1. KSnO(PO4) [I-42m]: ML-r²SCAN bulk modulus 97 GPa
2. B5Co4ErNi4Y2 [Cm, monoclinic]: ML-r²SCAN bulk modulus 178 GPa
3. B8Ca7Mg2Pt [P-6m2, hexagonal]: ML-r²SCAN bulk modulus 57 GPa
4. CoPt4Y2 [Amm2, orthorhombic]: ML-r²SCAN bulk modulus 153 GPa
5. Ge8Nb7NiTi7 [P-1, triclinic]: ML-r²SCAN bulk modulus 166 GPa
6. LuNiSi [P-62m, hexagonal]: ML-r²SCAN bulk modulus 130 GPa
7. KTaSb2O6 [Pa-3]: ML-r²SCAN bulk modulus 60 GPa
8. GaLa4Ni2Sb5 [P-6m2, hexagonal]: ML-r²SCAN bulk modulus 72 GPa